Rough figures, taken from calculations and perturbed at random

Formula & Symmetry & System & Method & Remark & Result \\
\hline
m-ZrO2 & - & Mg_Zr-Ta_Zr complex & approximate HSE06 & - & position of the -1/-2 level above the VBM 5.57 eV \\
wurtzite GaN & P63mc & nearest-neighbor pair of Cd replacing a Ga atom and substitutional Ca on the Ga sublattice & approximate HSE06 & - & position of the 0/-1 level above the VBM 0.63 eV \\
rock-salt MgO & - & N_O-V_O complex & approximate HSE06 & - & 0/-1 ionization level above the VBM 4.44 eV \\
fluorite CaF2 & - & Y atom occupying a Ca site paired with a V_Ca vacancy & approximate HSE06 & the host may rearrange around Y_Ca–v_Ca(+1) & E(+1/0) − E_VBM 1.38 eV \\
α-quartz SiO2 & - & Sn on Si's site next to Sn on Si's site & approximate HSE06 & - & ε(0/-1) above the valence band maximum 5.73 eV \\
rutile SnO2 & - & nearest-neighbor pair of a Ta_Sn substitution and N substituting for O & approximate HSE06 & - & (+1/0) level measured from the valence band maximum 1.72 eV \\
Hf0.5Zr0.5O2 in hafnia's polar orthorhombic form, with Hf and Zr in alternate (001) planes & - & complex of one Si atom in place of a host Hf atom and Sc at a site normally held by Hf at nearest-neighbour separation & approximate HSE06 & some electrons of Sc_Hf–Si_Hf(-2) may be the host's own & (-1/-2) level measured from the valence band maximum 4.98 eV \\
monoclinic HfO2 & P21/c & Lu_Hf-Si_Hf complex & approximate HSE06 & some electrons of Lu_Hf–Si_Hf(-2) may be the host's own & transition level for -1/-2 relative to the VBM 4.73 eV \\
c-In2O3 & - & interstitial H next to interstitial O & approximate HSE06 & - & +2/+1 charge-state transition energy above the VBM 0.62 eV \\
alpha-Al2O3 & R-3c & O vacancy adjacent to an empty Al lattice site & approximate HSE06 & the host may rearrange around v_Al–v_O(+2) & +2/+1 level, VBM-referenced 0.71 eV \\
cubic diamond (C) & - & first-neighbour pair formed by substitutional As on the C site and a single P atom replacing C & approximate HSE06 & As_C–P_C(-1) has rearranged away from the named sites; the host may rearrange around As_C–P_C(-1); As_C–P_C(-2) has rearranged away from the named sites; the host may rearrange around As_C–P_C(-2) & ε(-1/-2) above the valence band maximum 4.74 eV \\
hexagonal La2O3 & - & nearest-neighbor pair of a N_O substitution and substitutional Hf on the La sublattice & approximate HSE06 & a level of Hf_La–N_O(-1) may be missing & -1/-2 charge-state transition energy above the VBM 4.81 eV \\
zinc-blende GaAs & F-43m & indium on the gallium site next to a missing gallium atom & approximate HSE06 & In_Ga–v_Ga can rearrange into a lower defect & -2/-3 level, VBM-referenced 0.58 eV \\
beta-Si3N4 & - & nearest-neighbour pair of a single O interstitial and the O_i defect & approximate HSE06 & O_i–O_i can rearrange into a lower defect & transition level above valence band (-1/-2) 2.81 eV \\
InGaZnO4 & P2/m & complex of a single In vacancy and Ga substituting for Zn at nearest-neighbour separation, an ordered alloy & approximate HSE06 & Ga_Zn–v_In(+2) can rearrange into a lower defect; the host may rearrange around Ga_Zn–v_In(+2); a lower state of Ga_Zn–v_In(+2) may be missing; the host may rearrange around Ga_Zn–v_In(+1); Ga_Zn–v_In can rearrange into a lower defect & +2/+1 level, VBM-referenced 0.53 eV \\
zinc-blende BAs & - & complex of substitutional As on the B sublattice and a H atom at an interstitial site & approximate HSE06 & - & ε(0/-1) above the valence band maximum 1.9 eV \\
c-BN & - & O substituting for N paired with interstitial H & approximate HSE06 & - & ε(+2/0) above the valence band maximum 1.84 eV \\
HfSiO4 & I41/amd & Ti_Hf substitution & approximate HSE06 & - & transition level above valence band (+1/0) -0.53 eV \\
silicon & - & Zn on Si's site next to Zn on Si's site & approximate HSE06 & - & transition level for -1/-2 relative to the VBM 0.85 eV \\
2H-AlN & - & complex of B replacing an Al atom and Hf in place of one Al atom & approximate HSE06 & - & transition level above valence band (+1/0) 4.58 eV \\
alpha-Ge & - & vacancy on the Ge site beside substitutional In on the Ge sublattice & approximate HSE06 & - & thermodynamic -2/-3 level above the valence band 0.17 eV \\
beta-Ga2O3 & C2/m & substitutional N on the O sublattice next to a vacancy on the O site & approximate HSE06 & - & location of ε(+2/+1) above the valence band edge 1.01 eV \\
zinc-blende CdTe & F-43m & substitutional Cl on the Te site adjacent to a single In atom replacing Cd & approximate HSE06 & - & ε(+2/0) referenced to the valence band edge 0.92 eV \\
wurtzite ZnO & - & Zn vacancy & approximate HSE06 & - & -1/-2 ionization level above the VBM 1.42 eV \\
4H-SiC & - & one Be atom in place of a host Si atom in the first coordination shell of an interstitial F atom & approximate HSE06 & Be_Si–F_i can rearrange into a lower defect & ε(-1/-3) above the valence band maximum 2.66 eV \\
zinc-blende InP & - & nearest-neighbour pair of substitutional P on the In site and Mg on the In sublattice & approximate HSE06 & - & E(0/-1) − E_VBM 2.16 eV \\